Compound, Symmetry, Functional, Remark, Result
Hf4Ti6V6Cr3Ru5, I4/mmm, ML-DFT-r2SCAN, -, Drude plasma frequency 2.93 eV
"β-(In0.125Ga0.875)2O3/β-Al1.25In0.5Ga0.25O3 interface, pseudomorphic on β-Al1.25Ga0.75O3(001)", -, an ML model of a dielectric-dependent hybrid+SOC, this method failed a lab check, electron barrier from β-In0.25Ga1.75O3 into β-Al1.25In0.5Ga0.25O3 0.59 eV